At the ML-r2SCAN+rVV10 level, (C6H8N2)(C6I2F4) (space group P-1) shows a hydrostatic bulk modulus of 10 GPa. According to ML-r2SCAN meta-GGA, CaPd2GeO6 (space group R-3) has a hydrostatic bulk modulus of 118 GPa. At the ML-r2SCAN meta-GGA level, Mg2AgAu4Al3 (space group P-4m2) shows a hydrostatic bulk modulus of 99 GPa. According to ML-r2SCAN meta-GGA, Gd3Sb3Rh2S12 (space group R-3m) has a hydrostatic bulk modulus of 65 GPa.